Neural-network predictions for materials that may not exist

We ran ML-r²SCAN on InSb₃S₆ (R3m) and found that its mean linear thermal expansion at 300 K is 17 ppm/K.
When SmSrSi₂ (Cmcm) is calculated with ML-r²SCAN, quasi-harmonic to first order, the mean linear thermal expansion at 300 K by r2SCAN is 12 10⁻⁶/K.
When Pb₃GeSe₅ (P2₁) is calculated with ML-r²SCAN, quasi-harmonic to first order, the mean linear thermal expansion at 300 K by r2SCAN is 18 10⁻⁶/K.
We ran ML-r²SCAN, quasi-harmonic to first order on La3Rh2PdIn3 (P-62m) and found that its mean linear thermal expansion at 300 K by r2SCAN is 13 10⁻⁶/K.
We ran ML-r²SCAN, quasi-harmonic to first order on Ga₁₉Ni₂Sn₃ (Immm) and found that its mean linear thermal expansion at 300 K by r2SCAN is 21 10⁻⁶/K.
We ran ML-r²SCAN+rVV10 on ordered Hg₀.₅Mg₀.₅Te (P3m1) and found that its mean linear thermal expansion at 300 K is 4 ppm/K.
When TaV₇ (P6̄m2) is calculated with ML-r²SCAN, the mean linear thermal expansion at 300 K is 8 ppm/K.
We ran ML-r²SCAN on La₂TaGe₂Pt₇ (Pbam) and found that its mean linear thermal expansion at 300 K is 11 ppm/K.
We ran ML-r²SCAN on Y₄Pu₂Ru₃O₁₈ (P3̄m1) and found that its mean linear thermal expansion at 300 K is 8 ppm/K.
We ran ML-r²SCAN, quasi-harmonic to first order on SrSc₂SiO₆ (P2₁2₁2₁) and found that its mean linear thermal expansion at 300 K by r2SCAN is 8 10⁻⁶/K.
When La₆Ti₃S₁₄ (P3) is calculated with ML-r²SCAN, the mean linear thermal expansion at 300 K is 12 ppm/K.
When Al5Ga2B4Ru5W4 (P-1) is calculated with ML-r²SCAN, the mean linear thermal expansion at 300 K is 7 ppm/K.